Machine-learning estimates, not calculations

[ML-predicted r2SCAN+rVV10] SrSn (001) on top of GaSb (100) (remark: this method failed a lab check: work of separation): work of separation = 1.09 J/m²
[ML-predicted r2SCAN+rVV10] Ru (10-11) on top of ZnSnF6 (01-12) (remark: this method failed a lab check: work of separation): work of separation = 0.7 J/m²
[ML-predicted r2SCAN+rVV10] Fd-3m NdMg2(100) on Fm-3m BaS(100) (remark: this method failed a lab check: work of separation): work of separation = 0.88 J/m²
[ML-predicted r2SCAN+rVV10] I4/mmm In(001) on Pm-3n Nb3Sn(100): work of separation = 2.57 J/m²
[ML-predicted r2SCAN+rVV10] NbAs2 (20-1) on top of PtSb (10-10): work of separation = 1.23 J/m²
[ML-predicted r2SCAN+rVV10] P63/mmc RhTe(10-10) on P4132 Nb3Al2C(110): work of separation = 2.8 J/m²
[ML-predicted r2SCAN+rVV10] Fm-3m Co2MnSi(110) on Pm-3m Ba3SnO(110): work of separation = 1.21 J/m²
[ML-predicted r2SCAN+rVV10] PdS (110) on top of Ca3SiO (100): work of separation = 2.11 J/m²